Estimates, from a fitted model

ML-estimated average atomic volume [Å³ per atom]:
TiPt$_{2}$S$_{6}$, 18.8
Rb$_{2}$Ti$_{4}$TbGaO$_{12}$, 12.9
Ga$_{2}$Co$_{3}$H$_{9}$Cl$_{2}$N$_{4}$, 11.4
CrSiSb, 17.3
ordered Ca$_{0.5}$Sr$_{1.5}$O$_{3}$Sn [P-3m1], 17.5
Na$_{3}$ScO$_{3}$, 13.9
CdAg$_{2}$C$_{4}$S$_{4}$N$_{4}$, 20
Zr$_{1.71}$Nb$_{0.29}$Al$_{0.5}$Sn$_{0.5}$C, 16.8
Y2InGe2, 22
KCoAg$_{3}$C$_{6}$O$_{6}$, 15.7
Zn4NbGaO8, 11.3
Cs$_{2}$Be$_{3}$Zn$_{2}$F$_{12}$, 15.1
CeH2BrN4O8, 13.4
Ti$_{3}$O$_{4}$, 10.3
CuSb$_{6}$H$_{6}$Ga$_{2}$S$_{10}$N, 19.5
Nd$_{2}$P, 26
KLuHI$_{3}$O$_{10}$, 15.3
Ca$_{3}$Be$_{2}$Si$_{2}$SnAs$_{6}$O$_{20}$, 13.4
Ni10.12Pt0.88As8, 13.6
Sn3.408Ge0.6Sb2.92, 28
Bi$_{2}$Se$_{5}$Sn, 28
Cs2Bi2P4Pt3O17, 15.8
NiPtCl$_{6}$, 22
La$_{3}$Pd$_{3}$As$_{4}$, 22
Cs3LiOs2O9, 18.6
NaBiTe$_{0.45}$Se$_{0.55}$O, 22
C9Cl3H12Li2N13, 11.5
NaHfCuCl$_{7}$, 25
Cu$_{2}$ClN, 16.1
ErInRu, 20
Sr2SmCu3O6, 13.7
Mo$_{2}$H$_{4}$Hg$_{3}$O$_{11}$, 12.5